Every entry in this file is a machine-learned estimate of what the listed functional would return, not a calculated or measured result. Some random noise has been added.

With ML-predicted HSE06, the E_bind (isolated defects minus complex) for neutral defects for substitutional gold on the silicon site adjacent to substitutional gold on the silicon site in zircon-type ZrSiO4 is about 1.52 eV.
The ML-predicted HSE06 value of the binding energy (positive if they attract) (between neutral defects) for a Si–Hf defect pair (Si_O–Hfᵢ) in hexagonal La₂O₃ (P-3m1, trigonal) is about 2.98 eV.
Checked the ML-predicted HSE06 binding energy E_b (neutral defects, positive if bound) for the H_O-Cu_Sn complex in cassiterite (tin dioxide) and got 1.39 eV.
The ML-predicted HSE06 prediction for the binding energy (positive if they attract) (between neutral defects) of the S-Au pair (S(O)–Au(i)) in wurtzite zinc monoxide (P6_3mc, no. 186) is 0.0 eV.
Note on Bi on C's site next to Ca on Si's site in 4H-SiC (P63mc): pair binding energy (neutral pair from neutral constituents, > 0 is attractive) with ML-predicted HSE06 is about 2.92 eV.
Here the pairing energy for neutral defects (positive = bound) for Cl on O's site next to interstitial Sc in rutile TiO2 (P42/mnm) is given by ML-predicted HSE06 as -0.54 eV.
The ML-predicted HSE06 pairwise binding energy for a complex of calcium at a site normally held by Mo and a vacancy left by a missing Mo atom at nearest-neighbour separation in single-layer MoS2 (remark: all defects neutral) is 0.8 eV.
Checked the ML-predicted HSE06 binding energy (neutral pair from neutral constituents, positive if bound) for interstitial Al next to interstitial O in zinc-blende GaAs (F-43m) and got 1.59 eV.
For a defect pair of a gold atom occupying a gallium lattice site and a cadmium atom occupying a gallium lattice site in beta-Ga2O3, ML-predicted HSE06 gives the binding energy (> 0 is attractive) for neutral pair from neutral constituents as about 0.8 eV.
With the ML-predicted HSE06 functional, the binding energy (positive if they attract) (between neutral defects) for the Cu$_{\mathrm{i}}$-W$_{\mathrm{i}}$ complex in zinc-blende ZnSe works out to about 0.6 eV.
Checked the ML-predicted HSE06 binding energy (positive if they attract) (between neutral defects) for a vacancy of N next to In on B's site in BN (F-43m) and got 5.3 eV.
ML-predicted HSE06 predicts the pairing energy (isolated defects minus complex) for neutral pair from neutral constituents for an indium dopant on a silicon site next to a cadmium dopant on a silicon site (In_{Si}–Cd_{Si}) in 3C-SiC to be -0.1 eV.
The value we adopt for the ML-predicted HSE06 association energy (positive means attraction) for neutral defects of a vacancy–Zn defect pair (v_Ga–Znᵢ) in CuAu-I ordered In₀.₅Ga₀.₅As (an ordered alloy) is about 3.67 eV.
Within the ML-predicted HSE06 approximation, the binding energy Eb (neutral pair from neutral constituents, energy cost of separating the pair) for the S-Sr pair (S_O–Sr_Zr) in monoclinic hafnium zirconate (HfZrO4) (#7, chemically ordered alloy) takes the value 0.3 eV.
According to ML-predicted HSE06, the binding energy of the complex (neutral pair from neutral constituents, energy cost of separating the pair) for the hafnium–arsenic complex (Hfᵢ–As_N) in hexagonal BN equals 1.17 eV.
For a Ba_B-V_B pair in zinc blende BN, the binding energy (positive if they attract) (between neutral defects) expected from ML-predicted HSE06 is about 3.24 eV.
